Machine-learning estimates, not calculations

HfO2 in Pca21, As on Hf's site next to Si on Hf's site by ML-estimated HSE06 => binding energy (positive if they attract) (between neutral defects) 0.56 eV
hexagonal La2O3 in P-3m1, P on La's site next to interstitial C by ML-estimated HSE06 => binding energy (positive if they attract) (P_La(-2) + C_i(-2) → P_La–C_i(-4)) 1.68 eV
beta-Ga2O3, N_i-Re_Ga associate by ML-HSE06 => binding energy (positive if they attract) (Re_Ga(+1) + N_i(0) → Re_Ga–N_i(+1)) 1.33 eV
diamond cubic Si in Fd-3m, Mn on Si's site next to N on Si's site by ML-estimated HSE06 => binding energy (positive if they attract) (Mn_Si(0) + N_Si(-1) → Mn_Si–N_Si(-1)) 1.48 eV
HfZrO4 in Pc, Ba on Hf's site next to S on O's site, an ordered alloy by surrogate HSE06 => binding energy (positive if they attract) (Ba_Hf(-2) + S_O(+4) → Ba_Hf–S_O(+2)) 2.63 eV
GaP, S_P-Ge_Ga associate by ML-predicted HSE06 => binding energy (positive if they attract) (Ge_Ga(+1) + S_P(+1) → Ge_Ga–S_P(+2)) -0.63 eV
alpha-quartz O2Si, H_i-Y_Si associate by surrogate HSE06 => binding energy (positive if they attract) (Fermi level at mid-gap) 2.27 eV
h-BN in P6_3/mmc, N_B-Ga_N associate by surrogate HSE06 => binding energy (positive if they attract) (Ga_N(0) + N_B(+1) → Ga_N–N_B(+1)) 4.42 eV
C in Fd-3m, Ni_i-H_i associate by surrogate HSE06 => binding energy (positive if they attract) (H_i(0) + Ni_i(0) → H_i–Ni_i(0)) 1.41 eV
AlN, Sn_Al-O_N associate by ML-HSE06 => binding energy (positive if they attract) (O_N(+1) + Sn_Al(+1) → O_N–Sn_Al(+2)) -0.88 eV
α-quartz GeO2 in P3_121, Zn_Ge-C_O associate by estimated HSE06 => binding energy (positive if they attract) (C_O(+3) + Zn_Ge(+1) → C_O–Zn_Ge(+4)) 6.24 eV
θ-Al2O3 in C2/m, C_i-C_Al associate by surrogate HSE06 => binding energy (positive if they attract) (C_Al(0) + C_i(0) → C_Al–C_i(0)) 3.83 eV
2H-WS2 in P63/mmc, Na on W's site next to Ni on W's site by ML-predicted HSE06 => binding energy (positive if they attract) (Na_W(-1) + Ni_W(0) → Na_W–Ni_W(-1)) 0.99 eV
sinoite (N2OSi2), Cu_i-V_O associate by ML-estimated HSE06 => binding energy (positive if they attract) (between neutral defects) 2.22 eV
OZn, Na_Zn-Be_Zn associate by ML-estimated HSE06 => binding energy (positive if they attract) (Be_Zn(0) + Na_Zn(-1) → Be_Zn–Na_Zn(-1)) 0.18 eV
MgO, Nb_Mg-Al_Mg associate by surrogate HSE06 => binding energy (positive if they attract) (Al_Mg(+1) + Nb_Mg(+2) → Al_Mg–Nb_Mg(+3)) -0.66 eV
InP, Cu_In-Cd_In associate by ML-estimated HSE06 => binding energy (positive if they attract) (between neutral defects) 0.34 eV
zircon-type HfO4Si, P_Si-Ba_Hf associate by ML-estimated HSE06 => binding energy (positive if they attract) (Ba_Hf(-2) + P_Si(-1) → Ba_Hf–P_Si(-3)) 0.05 eV
zincblende Si0.5Ge0.5, H_Ge-B_Si associate, an ordered alloy by surrogate HSE06 => binding energy (positive if they attract) (B_Si(-1) + H_Ge(-1) → B_Si–H_Ge(-2)) -0.63 eV
GaInO4Zn in P2/m, Zr_Ga-Si_Ga associate, an ordered alloy by ML-HSE06 => binding energy (positive if they attract) (Fermi level at the conduction band's bottom) -0.13 eV
AsGa, V_Ga-Ba_Ga associate by ML-estimated HSE06 => binding energy (positive if they attract) (Fermi level at mid-gap) 0.87 eV
GaN, Ga_i-Sr_Ga associate by ML-HSE06 => binding energy (positive if they attract) (Fermi level at the valence band's top) 1.95 eV
m-O2Zr, Sr_Zr-Si_O associate by ML-estimated HSE06 => binding energy (positive if they attract) (Si_O(+4) + Sr_Zr(-2) → Si_O–Sr_Zr(+2)) 2.4 eV
rutile O2Sn in P4_2/mnm, Se_O-Ca_Sn associate by surrogate HSE06 => binding energy (positive if they attract) (Ca_Sn(-1) + Se_O(0) → Ca_Sn–Se_O(-1)) 1.26 eV